Estimates, from a fitted model

compound | ML-estimated a-axis lattice constant [ångströms]
hexagonal Lu9Mo4Rh (#194) | 10.05
hexagonal Dy4Br6O (#186) | 9.48
trigonal TbBeAgAs2 (#164) | 4.086
tetragonal Ca3Ba2Tl0.5Cu4.5O11 (#123) | 3.854
cubic Y3Au (#221) | 7.26
cubic Zn3Pt20B6 (#225) | 8.44
tetragonal Sm2Ga9CoGe2 (#129) | 5.738
tetragonal Lu2CrI5Si2 (#127) | 10.67